# Surrogate-model predictions for real and hypothetical materials (not calculations)

When Pt2Pd2Al (C2/m) is calculated with ML-r2SCAN meta-GGA, the ωp is 4.74 eV.
When Hf3La3FeSn2 (P-62m) is calculated with ML-r2SCAN meta-GGA, the ωp is 2.03 eV.
When CoInNiAl (F-43m) is calculated with ML-r2SCAN meta-GGA, the ωp is 5.61 eV.
When Sc2PdSn2 (P4/mbm) is calculated with ML-r2SCAN meta-GGA, the ωp is 2.70 eV.
We ran ML-r2SCAN meta-GGA on ThZr5Ni2 (Cm) and found that its ωp is 2.31 eV.
We ran ML-r2SCAN meta-GGA on Sm2Pt2In (P4/mbm) and found that its ωp is 4.01 eV.
When Zr6Ir5Al (C2) is calculated with ML-r2SCAN meta-GGA, the ωp is 2.31 eV.
We ran ML-r2SCAN meta-GGA on FeCu4Al (Pmmm) and found that its ωp is 4.78 eV.
We ran ML-r2SCAN meta-GGA on Mg7Si2B10 (Pmn2_1) and found that its ωp is 4.24 eV.
We ran ML-r2SCAN meta-GGA on TiGeSe (I4/mmm) and found that its ωp is 2.75 eV.
We ran ML-r2SCAN meta-GGA on MnCo2ZnO (P2_1/c) and found that its ωp is 2.85 eV.
When Sr2Y2ZrTaGa2 (C2) is calculated with ML-r2SCAN meta-GGA, the ωp is 1.97 eV.